Estimates from a network trained on simulations for known or invented materials.

| formula | symmetry | case | method | remark | result |
|---|---|---|---|---|---|
| LiCrN2O7 | P21 | - | ML-r2SCAN+U | - | estimated volume deformation potential of the minimum direct band gap -0.22 eV |
| NaScO2 | I41/amd | - | ML-r2SCAN+SOC | - | linear spin-splitting coefficient for holes 0.0000 eV Å |
| Th2Cu7Al3 | P2/m | - | ML-r2SCAN | - | lowest principal unscreened plasma frequency 3.67 eV |
| C5H10N2O | Cc | - | ML-HSE06 | - | estimated direct gap E_g,dir with spin-orbit coupling included 5.70 eV |
| ScCu24Al7 | Fm-3m | - | ML-r2SCAN | - | unscreened free-carrier plasma energy ħω_p 5.21 eV |
| Ba12AsIr2Pd3 | Amm2 | - | ML-r2SCAN | - | mass density 5.30 g cm⁻³ |
| SiO2 | C2/c | Al on Si's site, in the growth that favours it most | ML-r2SCAN with HSE06 band edges | further charges may be stable | defect formation energy of the +1 charge state for E_F at the valence band edge 1.96 eV |
| Re9In2Zr | P4/mmm | - | ML-r2SCAN | - | product of electrical resistivity ρ and carrier mean free path λ 13.8 ×10⁻¹⁶ Ω m² |
| CeHfO4 | I41/amd | temp. 300 K | ML-r2SCAN+U | - | phononic thermal diffusivity 2.57 mm²/s |
| non-crystalline Fe0.73Ni0.07P0.2 | - | - | ML-r2SCAN | a learned potential made the glass | average bond distance 2.558 Å |
| Zr10Ti3FeO28 | Pmn21 | interstitial H, growth conditions giving the lowest defect formation energy | ML-r2SCAN with HSE06 band edges | further charges may be stable | defect formation energy of the -1 charge state for E_F at the valence band edge 4.05 eV |
| RaAlSi5O2N7 | P1 | - | ML-r2SCAN | - | mass density 4.39 g cm⁻³ |
| CdZn2Se3 | Cc | - | ML-r2SCAN | - | ionic dielectric constant ε_ion 3.31 |
| Fe7GaCd4 | P4/mmm | - | ML-r2SCAN | - | magnetic moment 1.498 μB per atom |
| BeGeP2 | I-42d | - | ML-r2SCAN | - | refractive index anisotropy (Δn) 0.036 |
| FrBaRhH6 | F-43m | - | ML-HSE06 | - | bandgap calculated with spin–orbit coupling (SOC) 4.08 eV |
| TiMo2InC2 | P63/mmc | neutral C vacancy defect | ML-r2SCAN | - | M_tot(with vacancy) − M_tot(pristine) -0.002 Bohr magnetons |
| Ti2TaC2 | C2/c | - | ML-r2SCAN | - | interband contribution to ε_2 at 5 eV 10.0 |
| Mg2HgAs2 | Cmc21 | - | ML-r2SCAN+rVV10 shifted to the HSE06 gap | - | coefficient of direct absorption for 589 nm light 11.7 per μm |
| lutetium oxide fluoride | Pnma | - | ML-r2SCAN | - | electron polaron coupling constant α 2.58 |
| magnesium selenide | F-43m | - | ML-r2SCAN shifted to the HSE06 gap+SOC | - | direct-transition absorption onset at α = 10 × 10⁴ cm⁻¹ 4.57 eV |
| Hf2Ni12Sb7 | P-6 | neutral Hf vacancy defect, Hf-rich | ML-r2SCAN | - | unrelaxed formation energy E_f 1.96 eV |
| Mg4Cu2As3 | C2/m | - | ML-r2SCAN | - | interband contribution to ε_2 at 1.5 eV 6.6 |
| Rb2SrCl4 | Pbam | - | ML-r2SCAN+SOC | - | r2SCAN-calculated gap including spin-orbit effects 5.58 eV |
| Ni3Al5S | Cmmm | - | ML-r2SCAN | - | volume 14.9 A^3/atom |
| Sc6CIr2 | Fm-3m | - | ML-r2SCAN | - | reflectance at the dip 41.9 % |
| NaYMn2C4 | Amm2 | - | ML-r2SCAN | - | E(lowest non-FM order) − E(FM) -20 meV per magnetic atom |
| Ta2Mn3Ge | P63/mmc | - | ML-r2SCAN | - | interband contribution to ε_2 at 1 eV 47.1 |
| PdMo2S4 | C2/m | - | ML-r2SCAN | - | E(lowest non-FM order) − E(FM) -5 meV per magnetic atom |
| Si-C glass (22 at.% C, balance Si, density 2.414 g/cm³) | - | - | ML-r2SCAN+rVV10 | a learned potential made the glass; the potential biases the coordination | average coordination number 3.9 |
| Cs3Bi2Cl6F3 | P-3m1 | - | ML-r2SCAN shifted to the HSE06 gap+SOC | - | n_⊥c (λ = 589 nm) 1.92 |
| LaBi2AuGa | I4mm | - | ML-r2SCAN | - | imaginary part of the dielectric function at 633 nm 24.7 |